It is well established that the ML-estimated formation enthalpy of H₃BN₂ is -0.51 eV per atom.